compound  space group  system  functional  remark  result
Al3Li2NaS6  P-1, #2  (0 1 0) face, from the bulk band edges  ML-HSE  -  ionization potential (IP) 6.67 eV
Sr6TiPoO10  I4/mcm  -  ML-r2SCAN+U  -  mh 1.22 m_e
Cs2NaCoH6  P-3m1  -  ML-r²SCAN  -  me* 1.08 m_e
ullmannite-type IrBiS  -  substitutional Cl on the S site  ML-r2SCAN with HSE06 band edges  further charges may be stable  (1+/0) donor level above the valence band 1.38 eV
OsRhLi4O6  C2, #5  substitutional Si on the Rh site, Δμ at the growth limit of lowest defect ΔHf  ML-r2SCAN with HSE06 band edges  further charges may be stable  defect formation energy at mid-gap 1.46 eV
ZrGe3O8  Immm, #71  -  ML-r²SCAN  -  E_form -2.23 eV atom⁻¹
Ti (0001) contact on ZnF2 (100), lattice match 4  -  -  ML-r2SCAN+rVV10 with HSE06 band edges  this method failed a lab check  Schottky barrier to the conduction band 0.81 eV
Ti4GaB6  Cmmm  -  ML-r²SCAN  -  bulk elastic modulus 218 GPa